crystal, space group, system, theory, remark, result
Fe (110)/single-layer ZrNCl contact, -, -, ML-r2SCAN+rVV10, -, unrelaxed interfacial cleavage energy 0.44 J/m2
"β-(Al0.75Ga0.25)2O3/β-Al0.75In0.5Ga0.75O3 heterojunction, strained to β-AlGaO3 (001)", -, -, an ML model of a dielectric-dependent hybrid + spin-orbit coupling, this method failed a lab check, conduction-band edge of β-Al0.75In0.5Ga0.75O3 above that of β-Al1.5Ga0.5O3 -1.44 eV
Hf0.7Al0.3O0.236N1.076 glass, -, -, ML-r2SCAN+rVV10, a learned potential made the glass, energy of formation -1.98 eV/atom
(HfO2)0.576(Al2O3)0.176(ZrO2)0.247 glass, -, -, ML-r2SCAN+rVV10, a learned potential made the glass, dens. 7.11 g/cm3
Pd (111) deposited on rock salt-type NbN (110), -, -, ML-r2SCAN+rVV10, this method failed a lab check, ideal work of separation 3.70 J/m2
Sc (0001)/single-layer ZrSe3 contact, -, -, ML-r2SCAN+rVV10, -, unrelaxed interfacial cleavage energy 5.03 J/m2
ScGeNbO6, Pnc2, substitutional W on the Nb site, "an ML model of the study of a defect (r2SCAN, against HSE06's band edges)", further charges may be stable, "defect formation energy for a midgap Fermi level, minimized over the allowed atomic chemical potentials -1.10 eV"
Ag2BaGeSe4, I222, substitutional Al on the Ge site, ML-HSE06, further charges may be stable, charge-state transition level (0/−1) referenced to the VBM 0.03 eV
Ga3TiYN, P-3m1, -, ML-HSE06, -, predicted VBM–CBM gap 0.00 eV
crystalline Nb3RhN4 on amorphous HfSiO4 with 7 O/nm² between them, -, -, ML-r2SCAN, a learned potential made the glass; this method failed a lab check, eWF 5.85 eV
amorphous Si73Al27 oxynitride with 47% N, -, -, ML-r2SCAN+rVV10, a learned potential made the glass, elastic modulus (E) 168 GPa
Al2O3 (01-12) (R-3c) with a WB2 (0001) (P63/mmc) overlayer, -, -, ML-r2SCAN+rVV10 with HSE06 band edges, this method failed a lab check, electron Schottky barrier 3.57 eV
Mn3Pb2O8, C2/m, "neutral O-site vacancy, O-rich", ML-r2SCAN+rVV10, -, ΔE_f 2.65 eV
AgMg (110) deposited on rhombohedral perovskite-type LaAlO3 (11−20), -, -, ML-r2SCAN+rVV10, this method failed a lab check, ideal work of separation 1.10 J/m2
VTa2Te4, C2/m, -, ML-HSE06, -, predicted VBM–CBM gap 0.00 eV
monolayer α-In2Se3 (octahedral In down) on VN(100), -, -, ML-r2SCAN+rVV10 with HSE06 band edges, this method failed a lab check, electron Schottky barrier -0.50 eV
Ca2ZrO3, P63/mmc, -, ML-r2SCAN+rVV10, -, bulk modulus K 155 GPa
Co2Fe9In3B12O38, R32, -, ML-GW (G0W0 from r2SCAN), -, predicted VBM–CBM gap 2.74 eV
Ta2V3Co, R-3m, -, ML-PBEsol, -, G 90 GPa
(102) Ba2P7I surface, P21/m, -, ML-r2SCAN, -, ionisation energy 4.53 eV
amorphous Zn38N30Nb20Y12 oxide, -, -, ML-r2SCAN+rVV10, a learned potential made the glass, energy of formation -2.22 eV/atom
Ga5Si4Sn6Pt3, F-43m, -, ML-PBEsol + spin-orbit coupling, -, electrical resistivity at 300 K 43.3 μΩ cm
MgGa2Te2S2, R-3m, interstitial H, ML-r2SCAN+rVV10 with HSE06 band edges, further charges may be stable, charge-state transition level (0/−1) referenced to the VBM 1.50 eV
Au, Fm-3m, dilute Sc solute, ML-r2SCAN, -, enthalpy of solution from the pure element -2.52 eV
Tl (0001) deposited on orthorhombic perovskite-type CaSnO3 (001), -, -, ML-r2SCAN+rVV10, this method failed a lab check, ideal work of separation 0.77 J/m2
β-AlIn0.25Ga0.75O3/β-AlIn0.5Ga0.5O3 on β-Cr2O3(001), -, -, an ML model of a dielectric-dependent hybrid + spin-orbit coupling, this method failed a lab check, valence-band edge of β-AlIn0.25Ga0.75O3 above that of β-AlIn0.5Ga0.5O3 -0.21 eV
Zn4AuSr2Ge3, P-4m2, -, ML-r2SCAN, -, predicted VBM–CBM gap 0.00 eV
amorphous SiO2–HfO2 dielectric stack incorporating a layer of Dy–Zr–O with cation fractions of 75% Dy and 25% Zr, -, -, ML-r2SCAN, a learned potential made the glass; this method failed a lab check; the HfO2 is largely crystalline, gate threshold voltage shift -0.311 V
Ti2MnTaC2, P6/mmm, -, ML-r2SCAN, -, bulk modulus K 187 GPa
Co2Si (100) (Pnma) on top of FePt (101) (P4/mmm), -, -, ML-r2SCAN+rVV10, this method failed a lab check, ideal work of separation 4.45 J/m2
Cu4HfSe4, I-42m, -, ML-r2SCAN, -, ε(0) 9.3
amorphous Sb47Si5Se48, -, -, ML-r2SCAN+rVV10, a learned potential made the glass, dens. 5.17 g/cm3